Estimates, from a fitted model

ML-estimated heat conductivity [W/(m K)]
YAlTe<sub>2</sub>O, 1.99
Cd0.9Mg0.1Te, 2.11
HfCO, 16.6
GaLi<sub>3</sub>O<sub>8</sub>SnTe, 3.14
Sr<sub>2</sub>Se<sub>3</sub>O<sub>8</sub>, 1.85
Cd<sub>2</sub>O, 13.5
CsHo3IBr9, 0.468
CaLa2PtO5, 2.29
K<sub>2</sub>YLuF<sub>8</sub>, 2.74
GaPSe<sub>3</sub>, 1.82
Cd<sub>0.7</sub>Mn<sub>0.3</sub>Te, 1.74
Sm2SiO5, 2.75
NbAg3Se0.08S3.92, 0.90
Nd<sub>0.97</sub>Ho<sub>0.03</sub>Te<sub>1.95</sub>, 15.8
AgHgPSe<sub>4</sub>, 0.53
Dy<sub>3</sub>Al<sub>0.5</sub>Sn<sub>0.8</sub>Si<sub>0.2</sub>S<sub>7</sub>, 0.84
V<sub>1.85</sub>Hf<sub>0.15</sub>SnC (P6<sub>3</sub>/mmc, no. 194), 17.9
Hg<sub>0.84</sub>Cd<sub>0.0004</sub>Be<sub>0.0396</sub>Mg<sub>0.12</sub>Te, 0.69
Sn2TbSbTeSe6, 0.58
MnH4SO6, 1.60
Sr<sub>8</sub>SnBr<sub>12</sub>O<sub>4</sub>, 0.72
Ca<sub>5</sub>Mg<sub>6</sub>Zn<sub>4</sub>Sb<sub>10</sub>, 2.28
BeFe<sub>1.977</sub>Cr<sub>0.023</sub>O<sub>4</sub>, 9.2
La4Co3.2Ni0.8Bi, 1.74